Surrogate-model predictions (not calculations).

| Crystal | Functional | Remark | Work of adhesion [J m-2] |
|---|---|---|---|
| bilayer SiSb2Se6 | ML-r2SCAN+rVV10 | this method failed a lab check | 0.29 |
| bilayer Nb2CSe2 | ML-r2SCAN+rVV10 | this method failed a lab check | 0.39 |
| 2L-AsI3 | ML-r2SCAN+rVV10 | this method failed a lab check | 0.21 |
| bilayer NbS3 | ML-r2SCAN+rVV10 | this method failed a lab check | 0.34 |
| 2L-CaHBr | ML-r2SCAN+rVV10 | this method failed a lab check | 0.28 |
| 2L-CoI2 | ML-r2SCAN+rVV10 | this method failed a lab check | 0.22 |
| 2L-NbTe2 | ML-r2SCAN+rVV10 | this method failed a lab check | 0.45 |
| 2L-V2Se2Br7F2 | ML-r2SCAN+rVV10 | this method failed a lab check | 0.22 |
| 2L-CdCl2 | ML-r2SCAN+rVV10 | this method failed a lab check | 0.18 |
| 2L-VReTe4 | ML-r2SCAN+rVV10 | this method failed a lab check | 0.35 |
| bilayer AlTe2 | ML-r2SCAN+rVV10 | this method failed a lab check | 0.28 |
| bilayer Ta2TcSe6 | ML-r2SCAN+rVV10 | this method failed a lab check | 0.35 |
| 2L-Ta2Pd3Te5 | ML-r2SCAN+rVV10 | this method failed a lab check | 0.35 |
| bilayer Mg2Al2S5 | ML-r2SCAN+rVV10 | this method failed a lab check | 0.25 |
| bilayer AuSe | ML-r2SCAN+rVV10 | this method failed a lab check | 0.40 |
| bilayer V2PTe2 | ML-r2SCAN+rVV10 | this method failed a lab check | 0.36 |